This document contains no calculations or measurements, only machine-learned estimates of what each named method would give. Some random noise has been added.

Note that the ML-predicted r2SCAN relaxed work of separation for the Pt(111)-on-andalusite-type Al2SiO5(001) interface carrying O at an areal density of 5.7 nm^-2 (remark: not checked against measurements) is 0.7 J/m².
Using ML-predicted r2SCAN+rVV10, we find that the work of separation (relaxed separated slabs minus the joined interface, per unit area, with the impurity on its preferred side) for HfO2(101) (tetragonal zirconia structure) coated with TiAl(101), with B at 0.43 monolayer coverage at the boundary (remark: this method failed a lab check: a work of adhesion's change between two substrates) is 1.3 J/m2.
What does ML-predicted r2SCAN+rVV10 give for the work of separation (relaxed separated slabs minus the joined interface, per unit area, with the impurity on its preferred side) of RuAl(110) bonded to Y-ended YB2(11-21) (aluminium diboride structure) with 8.4e14 atoms/cm² of N in between (remark: this method has passed no lab check, and failed one on pairs that react)? about 1.5 J/m².
The work of separation (relaxed, with the impurity staying on whichever surface gives the lower energy) obtained with ML-predicted r2SCAN+rVV10 for Ce(001) on C40-type TaSi2(10-11) with B at 1.10 monolayer coverage where the two meet (remark: this method has passed no lab check, and failed one on pairs that react) is 2.80 J/m2.
The ML-predicted r2SCAN+rVV10 data give the relaxed work of adhesion for the TiN(001)-on-Zr-ended aluminium diboride-type ZrB2(0001) interface carrying S at a coverage of 2/3 ML (remark: this method has passed no lab check, and failed one on pairs that react) as about 1.2 J/m2.
For the interfacial work of separation (both surfaces relaxed, impurity retained by the one that binds it more strongly) of the In(101)/CrB-type NbB(010) interface after the addition of 2.6 atoms/nm² of P (remark: this method has passed no lab check, and failed one on pairs that react), ML-predicted r2SCAN+rVV10 yields 2.0 J/m².
The ML-predicted r2SCAN+rVV10 prediction for the separation energy per unit area (after relaxation, impurity kept on the side that minimizes the energy) of the Ni(001)/rutile-type RuO2(110) stack with 2.6e14 atoms/cm² of S between the layers (remark: this method has passed no lab check, and failed one on pairs that react) is 1.9 J/m2.
Based on ML-predicted r2SCAN+rVV10, the work of adhesion (energy per area to part the interface into relaxed surfaces, leaving the impurity where the energy is lower) for the interface between RuAl(110) and β-YF3-type YF3(001) containing F impurities at 8.0e14 cm⁻² (remark: this method failed a lab check: a work of adhesion's change between two substrates) is estimated at 0.6 J/m².
ML-predicted r2SCAN | Ir(111) on wurtzite-type ZnO(10-10) with 13.9 Ti atoms per square nanometre where the two meet (remark: not checked against measurements) | work of adhesion (energy per area to part the interface into relaxed surfaces, leaving the impurity where the energy is lower) | 2.84 J/m2
The short answer is that the ML-predicted r2SCAN film-substrate work of separation (including relaxation, with the impurity remaining on the surface where it is more stable) for an overlayer of In(101) on Hf-ended aluminium diboride-type HfB2(0001) with 5.2 atoms/nm² of Cl at the buried interface (remark: not checked against measurements) is about 0.7 J/m2.
Question: For Rh(001) on bixbyite-type Sc2O3(110) with an amount of Cl equivalent to 0.89 ML between them (remark: this method failed a lab check: a work of adhesion's change between two substrates), what is the separation energy per unit area (after relaxation, impurity kept on the side that minimizes the energy) in ML-predicted r2SCAN+rVV10? Answer: 0.9 J/m2.
